Surrogate-model predictions for known or invented materials (not simulated directly):

When the In0.3125Ga0.6875As0.4375Sb0.5625/InAlAs (In content 75%) heterojunction grown on GaSb(001) is calculated with ML-HSE06 + SOC (remark: this method failed a lab check), the conduction band step from the first layer to the second layer is -0.1 eV.

When the In0.1875Ga0.8125As0.25Sb0.75/In0.5Al0.5As0.3125Sb0.6875 heterojunction grown on GaSb(001) is calculated with ML-HSE06 + SOC (remark: this method failed a lab check), the conduction band step from the first layer to the second layer is 0.4 eV.

When GaAs0.5Sb0.5/In0.875Al0.125As on In0.25Ga0.75As(001) is calculated with ML-HSE06 + SOC (remark: this method failed a lab check), the conduction band step from the first layer to the second layer is -0.6 eV.

When the InGaAs (In content 6.25%)/CdSSe (Se content 37.5%) heterojunction grown on GaAs(110) is calculated with ML-HSE06 + SOC (remark: this method failed a lab check), the conduction band step from the first layer to the second layer is -0.5 eV.

When the GaAsSb (Sb content 43.75%)/InGaP (In content 81.25%) heterojunction grown on In0.1875Ga0.8125Sb(110) is calculated with ML-HSE06 + SOC (remark: this method failed a lab check), the conduction band step from the first layer to the second layer is 0.0 eV.

When In0.5625Ga0.4375As/InAs on InP0.875Sb0.125(001) is calculated with ML-HSE06 + SOC (remark: this method failed a lab check), the conduction band step from the first layer to the second layer is -0.1 eV.

We ran ML-HSE06 + SOC on the InAlP (In content 37.5%)/InGaP (In content 93.75%) heterojunction grown on AlAs0.75Sb0.25(001) (remark: this method failed a lab check) and found that its conduction band step from the first layer to the second layer is -0.2 eV.

We ran ML-HSE06 + SOC on the In0.125Ga0.875As0.0625Sb0.9375/In0.0625Al0.3125Ga0.625Sb heterojunction grown on InAs(001) (remark: this method failed a lab check) and found that its conduction band step from the first layer to the second layer is 0.4 eV.

When InAs0.9375P0.0625/AlP on InAs0.6875P0.3125(001) is calculated with ML-HSE06 + SOC (remark: this method failed a lab check), the conduction band step from the first layer to the second layer is 0.4 eV.

When the In0.1875Al0.125Ga0.6875As0.75P0.25/Al0.8125Ga0.1875As0.5625P0.4375 heterojunction grown on GaAs(001) is calculated with ML-HSE06 + SOC (remark: this method failed a lab check), the conduction band step from the first layer to the second layer is -0.1 eV.

When the In0.5625Ga0.4375P0.9375Sb0.0625/Al0.0625Ga0.9375As0.5625P0.4375 heterojunction grown on GaAs(001) is calculated with ML-HSE06 + SOC (remark: this method failed a lab check), the conduction band step from the first layer to the second layer is 0.2 eV.

When Al0.875Ga0.125As/In0.0625Al0.875Ga0.0625As on InAs(001) is calculated with ML-HSE06 + SOC (remark: this method failed a lab check), the conduction band step from the first layer to the second layer is 0.0 eV.